Task: estimate the ML-r2SCAN+rVV10 result for BL TiOCl (remark: this method failed a lab check).
Answer: energy per unit area required to separate the layers 0.223 J/m^2

Q: What does ML-r2SCAN+rVV10 with HSE06 band edges give for the Pa-3 magnesium ditelluride (110)/Cmc21 barium zinc fluoride (010) heterojunction?
A: The valence band offset of the film with respect to the substrate is 5.05 eV.

Task: estimate the ML-r²SCAN result for Be2 Ge1 N2 O1 (space group P3m1, #156).
Answer: effective mass of electrons 0.40 m_e

Task: estimate the ML-r2SCAN on a learned potential's paths result for Fe migration by the vacancy mechanism in FeAu3N4 (space group Cm) (charge: 3, path: the easiest).
Answer: activation energy for migration 1.65 eV

Task: estimate the ML-r2SCAN+rVV10 result for the Tb4 Zr3(321) surface (space group I-43d, #220).
Answer: surface energy 1.41 J/m^2

Task: estimate the ML-r2SCAN+rVV10 result for a neutral S vacancy in La4TeS2 (space group Cmcm) (S-rich).
Answer: ΔE_f 5.19 eV

Q: What does ML-r²SCAN give for the Ti host with Pd solute at T = 700 K?
A: The grain-boundary segregation free energy ΔG_seg is -0.32 eV.

Task: estimate the ML model of a dielectric-dependent hybrid + spin-orbit coupling result for the SrTi0.75Sn0.25O3–sodium antimonate heterointerface on LaAlO3(001) (remark: this method failed a lab check).
Answer: conduction band offset of the second layer with respect to the first layer -0.87 eV

Task: estimate the ML-r²SCAN result for MgCo6Si6 (space group P6/mmm).
Answer: plasma frequency ω_p 3.83 eV

Task: estimate the ML-r2SCAN+rVV10 with HSE06 band edges result for the titanium ditelluride/single-layer zirconium triselenide contact (remark: this method failed a lab check).
Answer: Schottky barrier Φ_n 0.46 eV

Task: estimate the ML-r²SCAN result for Cd1 Ge1 K2 O4 (space group P-1, #2).
Answer: high-frequency dielectric constant 2.94

Task: estimate the ML-r²SCAN result for the Al1 F4 Li1(11-2) surface (space group P21/c, #14).
Answer: surface energy 0.65 J/m^2

Task: estimate the ML-r2SCAN+rVV10 result for BL BaSbS2F (remark: this method failed a lab check).
Answer: energy per unit area required to separate the layers 0.351 J/m^2

Q: What does ML-r²SCAN give for the (130) surface of KNa3Lu2O5 (space group Cmcm)?
A: The ionisation energy is 3.37 eV.

Q: What does ML-r2SCAN+U give for Ag1 Np1 O2 (space group Fddd, #70)?
A: The effective mass of electrons is 0.63 m_e.

Q: What does ML-r²SCAN give for the Mo1 Sc1(101) surface (space group Cmmm, #65)?
A: The work function φ is 3.50 eV.

Task: estimate the ML-r2SCAN+rVV10 result for the molybdenum disilicide (110)/single-layer arsenene contact.
Answer: ideal work of separation (unrelaxed) 1.36 J/m^2

Q: What does ML-r²SCAN give for the (001) surface of Ca2Zn7Ag2Au10 (space group P1)?
A: The work function φ is 4.18 eV.

Q: What does ML-r²SCAN give for Zr4TiNbC3N3 (space group Imm2)?
A: The ρ(300 K) is 23.3 μΩ-cm.

Q: What does ML-r2SCAN with HSE06 band edges give for Sn on the Ag site in Ag1 P1 Se4 Sn2 (space group I-42m, #121) (in the growth that favours it most) (remark: further charges may be stable)?
A: The E_form (E_F at midgap) is 0.87 eV.

Task: estimate the ML-HSE06 result for Cs3Tl2Br5 (space group Pnma).
Answer: estimated energy gap 4.15 eV

Task: estimate the ML-HSE06 result for Ca1 Dy2 Te4 (space group Pnma, #62).
Answer: high-frequency dielectric constant 7.49

Task: estimate the ML-r2SCAN+rVV10 result for the Hg2 K5 Te5(001) surface (space group C2/m, #12).
Answer: surface energy 0.27 J/m^2

Q: What does ML-r²SCAN give for Ba2 C1 O7 Sc3 Se1 (space group Fm-3m, #225)?
A: The estimated energy gap is 0.04 eV.

Q: What does ML-r²SCAN give for K2 Nb1 O6 Pa1 (space group Fm-3m, #225)?
A: The formation energy from the elements is -3.09 eV atom⁻¹.

Task: estimate the ML-r²SCAN result for amorphous W34N62B4 (remark: a learned potential made the glass).
Answer: volumetric mass density 10.19 g/cm³

Q: What does ML-r²SCAN give for the Be2 Hf1 N2(30-34) surface (space group P63/mmc, #194) (from the bulk band edges)?
A: The ionisation energy is 3.42 eV.

Q: What does ML-r2SCAN+rVV10 give for amorphous Si66Al28Li6 oxide (remark: a learned potential made the glass)?
A: The ΔE_f is -3.00 eV atom⁻¹.

Q: What does ML-r2SCAN+rVV10 with HSE06 band edges give for P63/m Sr3GaN3(0001) with a P63/mmc palladium monotelluride (10-10) overlayer (remark: this method failed a lab check)?
A: The Schottky barrier Φ_n is 0.22 eV.

Q: What does ML-r²SCAN give for the ordered CuTe0.25S0.75(01-12) surface (space group P3m1, #156)?
A: The work function φ is 5.40 eV.

Q: What does ML-r²SCAN give for Al1 Ba1 S4 Sb1 (space group P-4, #81)?
A: The high-frequency dielectric constant ε_∞ (r2SCAN) is 5.29.

Task: estimate the ML-r2SCAN, quasi-harmonic to first order result for B2 Ca1 O6 Zr1 (space group R-3, #148).
Answer: mean linear thermal expansion coefficient at 300 K from r2SCAN 5.8 ppm/K